Estimates for ideal, clean interfaces

[ML-r²SCAN+rVV10] YMg(110)/MnTiO3(01-12) interface (remark: this method failed a lab check: work of separation): work of separation per unit area = 2.35 J/m2
[ML-r²SCAN+rVV10] AlN(11-20)/MgTiO3(01-12) interface: work of separation per unit area = 3.18 J/m2
[ML-r²SCAN+rVV10] Sb(0001)/Cu3Au(100) interface: work of separation per unit area = 1.47 J/m2
[ML-r²SCAN+rVV10] Pm-3m PrHg(110) on Fd-3m Si(110) (remark: this method failed a lab check: work of separation): work of separation per unit area = 2.45 J/m2
[ML-r²SCAN+rVV10] HoTl(110)/Gd2BiO2(001) interface: work of separation per unit area = 2.2 J/m2
[ML-r²SCAN+rVV10] P63/mmc Ru(10-10) on I4/mcm TlInTe2(110) (remark: this method failed a lab check: work of separation): work of separation per unit area = 2.52 J/m2
[ML-r²SCAN+rVV10] CuInS2(101)/Si(100) interface: work of separation per unit area = 1.45 J/m2
[ML-r²SCAN+rVV10] RhTe(10-10)/Ti3Al(0001) interface: work of separation per unit area = 2.92 J/m2
[ML-r²SCAN+rVV10] Fm-3m AgBr(100) on Pa-3 RuSe2(100): work of separation per unit area = 1.01 J/m2
[ML-r²SCAN+rVV10] P-6m2 NbN(10-12) on I4/mmm Hf3Te2(001): work of separation per unit area = 1.65 J/m2
[ML-r²SCAN+rVV10] TaNi2(001)/CaZn2As2(10-11) interface (remark: this method failed a lab check: work of separation): work of separation per unit area = 1.95 J/m2
[ML-r²SCAN+rVV10] Pnma SrCO3(101) on P42/nmc ZrO2(001): work of separation per unit area = 0.97 J/m2